| Compound | Functional | Remark | Result |
|---|---|---|---|
| junction between InxGa1−xAs (x = 0.875) and InxAl1−xAs (x = 0.3125), pseudomorphic on InAs(001) | ML-HSE06+SOC | this method failed a lab check | valence band offset (In0.875Ga0.125As relative to In0.3125Al0.6875As) 0.1 eV |
| In0.375Al0.625As0.1875P0.8125/GaP0.75Sb0.25 on GaAs(001) | ML-HSE06+SOC | this method failed a lab check | valence band offset (In0.375Al0.625As0.1875P0.8125 relative to GaP0.75Sb0.25) -0.8 eV |
| junction between AlAs1−xSbx (x = 0.8125) and In0.75Al0.25As0.5Sb0.5, pseudomorphic on GaSb(001) | ML-HSE06+SOC | this method failed a lab check | valence band offset (AlAs0.1875Sb0.8125 relative to In0.75Al0.25As0.5Sb0.5) -0.2 eV |
| Al0.6875Ga0.3125As/AlAs0.6875P0.3125 on In0.125Al0.875P(001) | ML-HSE06+SOC | this method failed a lab check | valence band offset (Al0.6875Ga0.3125As relative to AlAs0.6875P0.3125) 0.4 eV |
| junction between HgxZn1−xTe (x = 0.6875) and ZnxCd1−xTe (x = 0.4375), pseudomorphic on CdTe(110) | ML-HSE06+SOC | this method failed a lab check | valence band offset (Hg0.6875Zn0.3125Te relative to Zn0.4375Cd0.5625Te) 0.3 eV |
| junction between In0.5Al0.375Ga0.125As and In0.625Ga0.375As0.8125P0.1875, pseudomorphic on InP(001) | ML-HSE06+SOC | this method failed a lab check | valence band offset (In0.5Al0.375Ga0.125As relative to In0.625Ga0.375As0.8125P0.1875) -0.1 eV |
| junction between InxGa1−xAs (x = 0.5) and GaP1−xSbx (x = 0.625), pseudomorphic on In0.9375Ga0.0625P(001) | ML-HSE06+SOC | this method failed a lab check | valence band offset (In0.5Ga0.5As relative to GaP0.375Sb0.625) -0.4 eV |
| junction between GaAs1−xPx (x = 0.8125) and Al0.9375Ga0.0625As0.6875P0.3125, pseudomorphic on GaAs(001) | ML-HSE06+SOC | this method failed a lab check | valence band offset (GaAs0.1875P0.8125 relative to Al0.9375Ga0.0625As0.6875P0.3125) 0.4 eV |
| junction between AlxGa1−xAs (x = 0.1875) and In0.375Ga0.625As0.0625P0.9375, pseudomorphic on GaAs(001) | ML-HSE06+SOC | this method failed a lab check | valence band offset (Al0.1875Ga0.8125As relative to In0.375Ga0.625As0.0625P0.9375) 0.3 eV |
| junction between InxAl1−xAs (x = 0.1875) and AlSb, pseudomorphic on GaAs0.75P0.25(001) | ML-HSE06+SOC | this method failed a lab check | valence band offset (In0.1875Al0.8125As relative to AlSb) -1.1 eV |
| junction between InxGa1−xN (x = 0.125) and Mg0.0625Cd0.125Zn0.8125O, pseudomorphic on Mg0.0625Zn0.9375O(0001) | ML-HSE06+SOC | this method failed a lab check | valence band offset (In0.125Ga0.875N relative to Mg0.0625Cd0.125Zn0.8125O) 0.0 eV |
| junction between InxAl1−xAs (x = 0.8125) and GaSb, pseudomorphic on In0.375Ga0.625As(001) | ML-HSE06+SOC | this method failed a lab check | valence band offset (In0.8125Al0.1875As relative to GaSb) -0.9 eV |
| InAs/ZnS0.375Se0.625 on InP(001) | ML-HSE06+SOC | this method failed a lab check | valence band offset (InAs relative to ZnS0.375Se0.625) 0.9 eV |
| junction between InSb and GaSb, pseudomorphic on Al0.1875Ga0.8125Sb(001) | ML-HSE06+SOC | this method failed a lab check | valence band offset (InSb relative to GaSb) 0.3 eV |
| junction between InxAl1−xAs (x = 0.75) and InAs1−xPx (x = 0.5), pseudomorphic on GaAs(001) | ML-HSE06+SOC | this method failed a lab check | valence band offset (In0.75Al0.25As relative to InAs0.5P0.5) 0.1 eV |
| junction between InAs1−xPx (x = 0.25) and InAs1−xPx (x = 0.6875), pseudomorphic on InP(001) | ML-HSE06+SOC | this method failed a lab check | valence band offset (InAs0.75P0.25 relative to InAs0.3125P0.6875) 0.3 eV |
| In0.1875Al0.8125Sb/In0.6875Al0.3125Sb on InP(110) | ML-HSE06+SOC | this method failed a lab check | valence band offset (In0.1875Al0.8125Sb relative to In0.6875Al0.3125Sb) -0.4 eV |
| junction between AlAs and Si1−xGex (x = 0.90625), pseudomorphic on MgS0.9375Te0.0625(110) | ML-HSE06+SOC | this method failed a lab check | valence band offset (AlAs relative to Si0.09375Ge0.90625) -1.2 eV |
| junction between In0.6875Al0.3125As0.5P0.5 and AlxGa1−xAs (x = 0.875), pseudomorphic on GaAs(001) | ML-HSE06+SOC | this method failed a lab check | valence band offset (In0.6875Al0.3125As0.5P0.5 relative to Al0.875Ga0.125As) 0.3 eV |
| junction between AlP1−xSbx (x = 0.625) and InxAl1−xAs (x = 0.3125), pseudomorphic on GaAs0.8125Sb0.1875(001) | ML-HSE06+SOC | this method failed a lab check | valence band offset (AlP0.375Sb0.625 relative to In0.3125Al0.6875As) 0.5 eV |
| junction between ZnS1−xTex (x = 0.9375) and ZnxMg1−xTe (x = 0.875), pseudomorphic on ZnTe(001) | ML-HSE06+SOC | this method failed a lab check | valence band offset (ZnS0.0625Te0.9375 relative to Zn0.875Mg0.125Te) 0.1 eV |
| junction between MgxZn1−xO (x = 0.25) and CdxZn1−xO (x = 0.1875), pseudomorphic on GaN(0001) | ML-HSE06+SOC | this method failed a lab check | valence band offset (Mg0.25Zn0.75O relative to Cd0.1875Zn0.8125O) -0.3 eV |
| junction between In0.1875Al0.8125As0.5625P0.4375 and Al0.3125Ga0.6875As0.8125P0.1875, pseudomorphic on InP(001) | ML-HSE06+SOC | this method failed a lab check | valence band offset (In0.1875Al0.8125As0.5625P0.4375 relative to Al0.3125Ga0.6875As0.8125P0.1875) -0.4 eV |
| junction between In0.1875Al0.75Ga0.0625N and AlN, pseudomorphic on GaN(0001) | ML-HSE06+SOC | this method failed a lab check | valence band offset (In0.1875Al0.75Ga0.0625N relative to AlN) 0.2 eV |